Output of a DFT surrogate for possibly hypothetical materials

[ML-r2SCAN] amorphous Ni38Ti18Ta32P12 (remark: a learned potential made the glass): mass per unit volume = 10.8 g/cm³
[ML-r²SCAN on a learned potential's paths] tetragonal ZnCu₃Pt₄ (I4/mmm, no. 139), platinum vacancy diffusion, path: the easiest: migration energy barrier = 1.7 eV